Compound & Space group & Theory & Linear spin-splitting coefficient for holes [eV Å] \\
\hline
Tl₂RbPm₃F₁₂ & R3̄m & ML-r²SCAN+SOC & 0.0000 \\
C16H12F3NO2 & P-1 & ML-r²SCAN+SOC & 0.0000 \\
BaAgZrF₇ & Pnma & ML-r²SCAN+SOC & 0.0000 \\
Cs₂BeSe₂ & Ibam & ML-r²SCAN+SOC & 0.0000 \\
Rb₆ICl₅ & C2/m & ML-r²SCAN+SOC & 0.0000 \\
KCu₄Ag₂Ge₂F₁₅ & P4/nmm & ML-r²SCAN+SOC & 0.0000 \\
Na₂In₂Te₃Se & C2 & ML-r²SCAN+SOC & 0.3072 \\
Ba₃Ra₂SnTe₆ & C2/m & ML-r²SCAN+SOC & 0.0000 \\
Pt₁₁H₁₅ClS₄O & P1̄ & ML-r²SCAN+SOC & 0.0000 \\
Sc₃(SO₃)₄I & P6₃ & ML-r²SCAN+SOC & 0.0796 \\
CsRbLi₆H₈ & Cmmm & ML-r²SCAN+SOC & 0.0000 \\
BaZn(CO₃)₂ & R3̄ & ML-r²SCAN+SOC & 0.0000 \\